Neural-network predictions for known or invented materials:

According to an ML model of the study of adsorption in HSE06+D4 (starting from r2SCAN's structures), Fe3Ti (0001) (R-3m) has an energy change on sulfur adsorption using the HSE06 hybrid functional with Grimme's D4 dispersion of -3.13 eV.
According to ML-RPBE, the (11-2) surface of CaCuSi2 (P21/m) has a CH3 adsorption energy (RPBE) of 0.31 eV.
According to an ML model of the study of adsorption in HSE06+D4 (starting from r2SCAN+rVV10's structures), Ta4LaSi4 (001) (I4/m) has an energy change on hydrogen adsorption using the HSE06 hybrid functional with Grimme's D4 dispersion of -0.90 eV.
At the ML-r2SCAN meta-GGA level, the (321) surface of SrP2 (Im-3m) shows a CH3 adsorption energy (r2SCAN) of 0.58 eV.
At the ML model of the study of adsorption in HSE06+D4 (starting from r2SCAN's structures) level, the (011) surface of Ta4N3 (Imm2) shows an energy change on chlorine adsorption using the HSE06 hybrid functional with Grimme's D4 dispersion of -2.98 eV.
According to ML-BEEF-vdW, on RPBE's structures, Pt2Os (01-15) (R-3m) has a ΔE_ads of C* (DFT, BEEF-vdW) of 1.66 eV.
At the ML-RPBE level, the (101) surface of Sc4As4SO3 (C2/m) shows an O adsorption energy (RPBE) of 0.01 eV.
According to ML-RPBE, the (10-10) surface of Sr6AuZn (P-31c) has a N adsorption energy (RPBE) of -0.76 eV.